Machine-learning estimates (not calculations).

Within ML-r2SCAN, the (211) surface of AlGa7Tc4Cl24 (Fm-3m) is found to have an E_vac − E_VBM of 6.27 eV.
Within ML-r2SCAN+D4, Ge₃Te₂I₂ (0001) (R3̄m, #166) is found to have an E_vac − E_VBM of 5.19 eV.
Within ML-r2SCAN, the (111) surface of Mg2TiNbO5Sb (Pbca) is found to have an E_vac − E_VBM of 3.80 eV.
Within ML-r2SCAN, the (010) surface of Ca11Ni2S10 (Cm) is found to have an E_vac − E_VBM of 3.16 eV.
Ba₂HoTaO₆ (101̄) (P2₁/c, #14) was studied in ML-r2SCAN (remark: 4f levels left out), where its E_vac − E_VBM equals 5.40 eV.
Bi₂FeTe₅ (101) (Pm, #6) was studied in ML-r2SCAN+rVV10, where its E_vac − E_VBM equals 4.81 eV.
Within ML-r2SCAN, Ca₄In₂Si₂O₁₁ (0001) (R3̄c, #167) is found to have an E_vac − E_VBM of 5.63 eV.
Si₃N₄ (001) (P2₁/m, #11) was studied in ML-r2SCAN, where its E_vac − E_VBM equals 6.42 eV.
Sr₄ZrN₄ (1̄13) (P1̄, #2) was studied in ML-r2SCAN, where its E_vac − E_VBM equals 2.02 eV.
Al₂SiS (110) (I4̄2d, #122) was studied in ML-r2SCAN, where its E_vac − E_VBM equals 5.33 eV.
The (110) surface of PbGeTeSe (Pmn21) was studied in ML-r2SCAN+rVV10, where its E_vac − E_VBM equals 4.69 eV.
The (001) surface of RhSiTeP (P21) was studied in ML-r2SCAN, where its E_vac − E_VBM equals 5.09 eV.
GaS (110) (I4/mcm, #140) was studied in ML-r2SCAN+rVV10, where its E_vac − E_VBM equals 5.22 eV.
Within ML-r2SCAN, Ga₂ZrO₅ (111) (Cmcm, #63) is found to have an E_vac − E_VBM of 6.95 eV.
Within ML-r2SCAN, MgInGaO₄ (110) (Cmcm, #63) is found to have an E_vac − E_VBM of 6.42 eV.
Within ML-r2SCAN, ordered Ba₀.₅Ca₀.₅S (101) (Pnma, #62) is found to have an E_vac − E_VBM of 4.37 eV.
Within ML-r2SCAN, CaWN₃ (111) (C2/m, #12) is found to have an E_vac − E_VBM of 4.71 eV.
Cu₁₆ZnGa₆ZrB₈S₃₂ (001) (C2, #5) was studied in ML-r2SCAN+rVV10, where its E_vac − E_VBM equals 5.23 eV.
Within ML-r2SCAN, K₂Sb₄O₁₁ (201̄) (C2/m, #12) is found to have an E_vac − E_VBM of 6.14 eV.
Mg₆V₂O₉ (113) (P1̄, #2) was studied in ML-r2SCAN, where its E_vac − E_VBM equals 2.84 eV.
AgZnInS₃ (001) (Cm, #8) was studied in ML-r2SCAN, where its E_vac − E_VBM equals 5.64 eV.
Within ML-r2SCAN+rVV10, SrZn₂P₂ (100) (Pnma, #62) is found to have an E_vac − E_VBM of 3.50 eV.
Within ML-r2SCAN, Cs₂CdP₂O₇ (101) (P4/nbm, #125) is found to have an E_vac − E_VBM of 5.36 eV.
Within ML-r2SCAN+U, Na₃Cs₂MgO₆ (112̄) (C2/m, #12) is found to have an E_vac − E_VBM of 3.17 eV.
Sr₂As₂O₇ (010) (C2/m, #12) was studied in ML-r2SCAN, where its E_vac − E_VBM equals 5.51 eV.
Within ML-r2SCAN, CaSbAsO₆ (112̄2) (P3̄1c, #163) is found to have an E_vac − E_VBM of 6.99 eV.
SrMg₂WO₈ (010) (P2₁/c, #14) was studied in ML-r2SCAN+U, where its E_vac − E_VBM equals 5.58 eV.
Within ML-r2SCAN, Ag₂Al₂O₅ (100) (C2/m, #12) is found to have an E_vac − E_VBM of 6.20 eV.
Within ML-r2SCAN, Ca₂SnO₄ (120) (Imma, #74) is found to have an E_vac − E_VBM of 4.72 eV.
Within ML-r2SCAN+rVV10, Sb₂S₃ (110) (Ia3̄, #206) is found to have an E_vac − E_VBM of 5.55 eV.
Within ML-r2SCAN, ordered Mg₂.₅Zn₀.₅Sb₂ (102) (I2₁2₁2₁, #24) is found to have an E_vac − E_VBM of 4.58 eV.
C₁₀H₈IN₃NiO (201̄) (C2/m, #12) was studied in ML-r2SCAN+rVV10, where its E_vac − E_VBM equals 4.99 eV.